Surrogate-model predictions

| Compound | Space group | Case | Functional | Remark | Result |
|---|---|---|---|---|---|
| anatase TiO2 | - | P substituting for Ti immediately neighbouring Si at a site normally held by Ti | ML-estimated HSE06 | - | binding energy (positive if they attract) (P_Ti(+1) + Si_Ti(+1) → P_Ti–Si_Ti(+2)) 0.38 eV |
| HfSiO4 | I41/amd | C_O-La_Si complex | ML-estimated HSE06 | - | fixed-charge binding energy for C_O(+1) + La_Si(-1) → C_O–La_Si(0) 2.09 eV |
| diamond | - | Si(i) [+2] | surrogate r2SCAN | - | migration energy 2.06 eV |
| α-Al2O3 | R-3c | In occupying one Al site and Ca occupying one Al site side by side | ML-HSE06 | - | pair binding energy (Ca_Al(+1) + In_Al(0) → Ca_Al–In_Al(+1)) 0.15 eV |
| rutile SnO2 | - | substitutional As on the O sublattice paired with a Ba atom occupying a Sn site | ML-HSE06 | shallow levels aren't counted | transition level above valence band (+4/+3) 0.57 eV |
| ZB InP | - | single Al atom replacing In immediately neighbouring Ti substituting for In | surrogate HSE06 | - | binding energy with pair and constituents neutral -0.03 eV |
| zinc-blende GaAs | - | Ni(i) in charge state +2 | ML-estimated r2SCAN | - | migration barrier 0.6 eV |
| wurtzite GaN | - | first-neighbour pair formed by one I atom in place of a host N atom and substitutional As on the N site | ML-HSE06 | - | binding energy in the neutral charge state 0.18 eV |
| wurtzite AlN | P63mc | complex of Y substituting for Al and a single Fe interstitial at nearest-neighbour separation | ML-HSE06 | - | binding energy (positive if they attract) (Y_Al(0) + Fe_i(0) → Y_Al–Fe_i(0)) 0.39 eV |
| bixbyite Sc2O3 | - | Li atom at an interstitial site beside substitutional Si on the Sc sublattice | ML-estimated HSE06 | shallow levels aren't counted | (0/-2) level measured from the valence band maximum 5.54 eV |
| GeO2 | - | interstitially diffusing Mn carrying total charge +4, rutile | ML-predicted r2SCAN | - | kinetic barrier to long-range diffusion 1.47 eV |
| 4H-carborundum | P6₃mc | C self-interstitial paired with interstitial vanadium | ML-predicted HSE | - | binding energy (positive if they attract) (between neutral defects) 3.31 eV |
| tetragonal SrTiO3 | I4/mcm | Ag on the Sr site next to substitutional S on the O sublattice | surrogate HSE06 | shallow levels aren't counted | transition level above valence band (+1/-1) 1.61 eV |
| Cu2O | Pn-3m | vacancy on the Cu sublattice with the Si_Cu substitutional defect as its nearest neighbour | ML-estimated HSE06 | - | binding energy (positive if they attract) (Fermi level at the conduction band's bottom) 0.17 eV |
| germanium | - | K interstitial adjacent to a vanadium interstitial | estimated HSE06 hybrid DFT | shallow levels aren't counted | (2+/1+) thermodynamic transition level above the valence band edge 0.39 eV |
| zinc-blende AlAs | - | Na at an interstitial site with Cl on the As sublattice as its nearest neighbour | ML-estimated HSE06 | - | binding energy (positive if they attract) (Cl_As(0) + Na_i(+1) + 2 e⁻ → Cl_As–Na_i(-1)) 0.53 eV |
| h-BN | P63/mmc | Sn on B's site next to interstitial Co | estimated HSE06 | - | energy gain upon Sn_B(0) + Co_i(+1) → Sn_B–Co_i(+1) 1.34 eV |
| rock-salt MgO | - | vacancy of O next to a vacancy of O | ML-predicted HSE06 | shallow levels aren't counted | ε(+4/+3) referenced to the valence band edge 1.9 eV |
| GaSb-I | - | Te at a Sb site beside Mg substituting for Ga | ML-estimated HSE06 | - | binding energy with pair and constituents neutral 1.29 eV |
| polar orthorhombic HfO2 | - | K_i-N_i pair | ML-HSE06 | - | equilibrium binding energy at the conduction band's bottom 0.44 eV |
| α-SnO | P4/nmm | complex of substitutional N on the O site and one Li atom in an interstitial position at nearest-neighbour separation | estimated HSE06 | - | binding energy (positive if they attract) (N_O(-1) + Li_i(+1) → N_O–Li_i(0)) 0.45 eV |
| zinc-blende ZnS | - | Li substituting for Zn next to Zn at a S site | surrogate HSE06 | - | binding energy (positive if they attract) (Li_Zn(-1) + Zn_S(+1) → Li_Zn–Zn_S(0)) 0.86 eV |
| cubic In2O3 | - | complex of Cu on the In site and a Na_In substitution | ML-estimated HSE06 | - | stabilization energy of the pair in Cu_In(0) + Na_In(0) → Cu_In–Na_In(0) 1.17 eV |
| zinc-blende ZnTe | - | Se on Te's site next to interstitial Cu | ML-HSE06 | - | charge-neutral pair binding energy 0.2 eV |